Machine-learning estimates, not calculations

P4/mmm BaNb7O9(001) on top of Fm-3m TiC(100) / estimated r2SCAN+rVV10 / interfacial work of separation: 2.62 J m⁻²
Fm-3m LaSb(100) on top of Pm-3m BaMoO3(100) / estimated r2SCAN+rVV10 / interfacial work of separation: 1.37 J m⁻²
Fm-3m TmN(100) on top of Pnnm FeP2(010) / estimated r2SCAN+rVV10 / interfacial work of separation: 1.31 J m⁻²
Cmcm BaPd(010) on top of Fm-3m NaI(100) / estimated r2SCAN+rVV10 (remark: this method failed a lab check: work of separation) / interfacial work of separation: 0.42 J m⁻²
Ni(111) bonded to Nb-terminated Nb2AlC(0001) / estimated r2SCAN+rVV10 (remark: this method has passed no lab check, and failed one on pairs that react) / interfacial work of separation: 5.39 J m⁻²
Fm-3m Ir2P(111) on top of Pm-3m HoRh(100) / estimated r2SCAN+rVV10 / interfacial work of separation: 4.26 J m⁻²
I41/a CaZnF4(001) on R-3c NdAlO3(10-14) / estimated r2SCAN+rVV10 / interfacial work of separation: 1.64 J m⁻²
Fm-3m Pd(100) on top of P6_3/mmc Co(0001) / estimated r2SCAN+rVV10 / interfacial work of separation: 3.77 J m⁻²
R-3m CuAlO2(01-12) on top of P6_3/mmc InGaO3(11-20) / estimated r2SCAN+rVV10 / interfacial work of separation: 1.21 J m⁻²
P2_12_12_1 ZnO2H2(010) on top of P6_3/mmc Na3P(10-10) / estimated r2SCAN+rVV10 / interfacial work of separation: 1.21 J m⁻²
Pm-3m Ni3Si(111) on top of Pbcn FeAl3Si2(001) / estimated r2SCAN+rVV10 / interfacial work of separation: 3.48 J m⁻²
P21/m ZrSe3(001) on R-3m Bi2Te3(0001) / estimated r2SCAN+rVV10 / interfacial work of separation: 0.28 J m⁻²
Pm-3m Ti3AlC(100) on top of P6_3/mmc Cr2AlC(0001) / estimated r2SCAN+rVV10 / interfacial work of separation: 4.81 J m⁻²
Fm-3m TaC(100) on Imm2 Cu2GeTe3(010) / estimated r2SCAN+rVV10 / interfacial work of separation: 0.86 J m⁻²
P6_3/mmc Os(10-11) on top of P-62m TaN(10-11) / estimated r2SCAN+rVV10 / interfacial work of separation: 4.52 J m⁻²
Ni(001) bonded to NaCl(110) / estimated r2SCAN+rVV10 (remark: this method failed a lab check: a work of adhesion's change between two substrates) / interfacial work of separation: 0.74 J m⁻²
P6_3/mcm Hf5Ge3(0001) on top of Pnma YCuS2(001) / estimated r2SCAN+rVV10 (remark: this method failed a lab check: work of separation) / interfacial work of separation: 1.5 J m⁻²
Pnma PtSi(101) on top of Cmcm TaB(010) / estimated r2SCAN+rVV10 / interfacial work of separation: 4.57 J m⁻²
P6_3/mmc Ru(0001) on top of I-42d CuInSe2(110) / estimated r2SCAN+rVV10 (remark: this method failed a lab check: work of separation) / interfacial work of separation: 2.16 J m⁻²
Cmcm AgCuS(010) on P4mm BaTiO3(100) / estimated r2SCAN+rVV10 / interfacial work of separation: 0.51 J m⁻²
La(001) bonded to Ti-terminated Ti2SC(0001) / estimated r2SCAN+rVV10 (remark: this method has passed no lab check, and failed one on pairs that react) / interfacial work of separation: 2.38 J m⁻²
Pm-3m TmMg(100) on top of Pm-3m ZrIr3(100) / estimated r2SCAN+rVV10 / interfacial work of separation: 4.66 J m⁻²
Pm-3m K3OI(110) on R-3c InF3(01-12) / estimated r2SCAN+rVV10 / interfacial work of separation: 0.56 J m⁻²
P6_3/mmc Dy(10-10) on top of Pnma BaSi2O5(100) / estimated r2SCAN+rVV10 (remark: this method failed a lab check: work of separation) / interfacial work of separation: 0.94 J m⁻²
Pm-3m FeRh(100) on C2/m CoGe(110) / estimated r2SCAN+rVV10 / interfacial work of separation: 4.43 J m⁻²
P-3m1 NiTe2(0001) on P-3m1 BaMg2P2(0001) / estimated r2SCAN+rVV10 (remark: this method failed a lab check: work of separation) / interfacial work of separation: 0.58 J m⁻²
Pm-3m BaMoO3(110) on top of Pnma LaInO3(100) / estimated r2SCAN+rVV10 (remark: this method failed a lab check: work of separation) / interfacial work of separation: 2.7 J m⁻²
Fm-3m Li3Sb(110) on top of Pnma Ca3SiO(001) / estimated r2SCAN+rVV10 / interfacial work of separation: 0.85 J m⁻²
P6/mmm YGa2(10-11) on Fd-3m Ge(110) / estimated r2SCAN+rVV10 (remark: this method failed a lab check: work of separation) / interfacial work of separation: 2.05 J m⁻²
P4/nmm LaCuOSe(100) on top of Fm-3m ThO2(110) / estimated r2SCAN+rVV10 / interfacial work of separation: 1.15 J m⁻²
Cmcm HfSi2(001) on top of R-3m BaTiF6(10-10) / estimated r2SCAN+rVV10 (remark: this method failed a lab check: work of separation) / interfacial work of separation: 0.68 J m⁻²
Fm-3m La(100) on top of Fm-3m Ca(100) / estimated r2SCAN+rVV10 / interfacial work of separation: 1.14 J m⁻²